At the ML-r2SCAN shifted to the HSE06 gap level, Na2DyWO4(PO4) (Ibca) shows a refractive index at 589 nm of 1.73. According to ML-r2SCAN shifted to the HSE06 gap, Ba(PF6)F (P-1) has a refractive index at 589 nm of 1.46. At the ML-r2SCAN shifted to the HSE06 gap+SOC level, Ba4Bi2Se (I4/mmm) shows a refractive index at 589 nm of 3.18. At the ML-r2SCAN+rVV10 shifted to the HSE06 gap level, C10H10N4O4Se2 (P21/c) shows a refractive index at 589 nm of 2.06. At the ML-r2SCAN shifted to the HSE06 gap level, Na2Sc2Cr2PdO11 (Pmma) shows a refractive index at 589 nm of 2.34. According to ML-r2SCAN shifted to the HSE06 gap, lutetium carbodiimide (Lu2(CN2)3) (R-3c) has a refractive index at 589 nm of 1.97. At the ML-r2SCAN shifted to the HSE06 gap level, Mg3Zr9GeO23 (I4/mmm) shows a refractive index at 589 nm of 2.07. According to ML-r2SCAN+rVV10 shifted to the HSE06 gap, Y2As4H12C9O11 (P63/mmc) has a refractive index at 589 nm of 1.78. According to ML-r2SCAN+U shifted to the HSE06 gap, Li2ZrTiSi2Ge2O12 (C2/c) has a refractive index at 589 nm of 1.85. At the ML-r2SCAN shifted to the HSE06 gap+SOC level, caesium bromide (CsBr) (Fm-3m) shows a refractive index at 589 nm of 1.64. According to ML-r2SCAN shifted to the HSE06 gap, Zn3PtO2(BO3)2 (C2/m) has a refractive index at 589 nm of 2.09. At the ML-r2SCAN+rVV10 shifted to the HSE06 gap level, C3H5N13Rh2 (C2/c) shows a refractive index at 589 nm of 2.26. At the ML-r2SCAN+U shifted to the HSE06 gap level, Ca2ErMoO6 (P21/c) shows a refractive index at 589 nm of 2.19. At the ML-r2SCAN+rVV10 shifted to the HSE06 gap level, K4Tl4InGa7Br16 (P21) shows a refractive index at 589 nm of 2.32. According to ML-r2SCAN shifted to the HSE06 gap, lithium antimony hexafluoride (LiSbF6) (R-3) has a refractive index at 589 nm of 1.43. At the ML-r2SCAN shifted to the HSE06 gap level, Tb12Mn2P7Se9N3 (P31c) shows a refractive index at 589 nm of 3.47.